Estimates for ideal, clean interfaces

* orthorhombic scandium monosilicide (111) on tetragonal diplatinum silicide (101): ML-estimated r²SCAN+rVV10 W_sep 2.68 J/m2
* P42/mnm NiF2(100) on Fm-3m ZrO2(111): ML-estimated r²SCAN+rVV10 W_sep 1.33 J/m2